Hg0.4375Cd0.5625S/In0.625Ga0.375As0.8125Sb0.1875, strained to GaSb (001) was studied in ML-HSE06+SOC (remark: this method failed a lab check), where its barrier height for holes going from Hg0.4375Cd0.5625S to In0.625Ga0.375As0.8125Sb0.1875 equals -0.97 eV.